Machine-learning estimates for possibly hypothetical materials (not simulated directly).

Within ML-HSE06, the (10-1) surface plane of monoclinic Tb4N2S3 in C2/m, No. 12 (from the bulk band edges) (remark: 4f levels left out) is found to have a valence band maximum below the vacuum level of 5.23 eV.
Within ML-r²SCAN, monoclinic C8H4Cl2S8 in C2/m, No. 12 is found to have an electronic part of the relative permittivity at the r²SCAN level of 4.16.
Within ML-r²SCAN, orthorhombic NdMg2Ni in Cmcm, No. 63 is found to have a formation enthalpy of -0.20 eV per atom.
Within ML-r2SCAN+rVV10, amorphous Al2O3-CaO (molar ratio 35.1:64.9) (remark: a learned potential made the glass) is found to have an energy of formation of -3.27 eV per atom.
The point defect V_As in tetragonal BeSiAs2 in I-42d, No. 122 was studied in ML-r2SCAN with HSE06 band edges (remark: further charges may be stable), where its (0/-) acceptor level above the valence band equals 1.19 eV.
amorphous Si0.5Ta0.25Y0.25O1.24N0.51 was studied in ML-HSE06 (remark: a learned potential made the glass), where its estimated bandgap with tail states equals 3.82 eV.
Within ML-r2SCAN, quasi-harmonic to first order, hexagonal TaCo3 in P63/mmc, No. 194 is found to have an αV/3 at 300 K (r2SCAN) of 9.6 ppm/°C.
Within ML-r2SCAN+rVV10 with HSE06 band edges, the point defect Pd_Mo in hexagonal molybdenum disulfide (MoS2) in P63/mmc, No. 194 (remark: further charges may be stable) is found to have a (+/0) donor level above the valence band of 0.07 eV.
Within ML-r²SCAN, the (10-10) surface plane of hexagonal ScZnIn in P-62m, No. 189 is found to have a surface energy γ of 1.31 J m⁻².
Within ML-HSE06, the (001) surface plane of monoclinic BiBr2 in C2/m, No. 12 (from the bulk band edges) is found to have a valence band maximum below the vacuum level of 6.55 eV.
The (131) surface of AlPd5 in Cmmm was studied in ML-r²SCAN, where its workfunction equals 4.94 eV.
Within ML-r2SCAN with HSE06 band edges, NbN on 4H-SiC(000-1) (remark: this method failed a lab check) is found to have a Schottky barrier to the conduction band of 1.33 eV.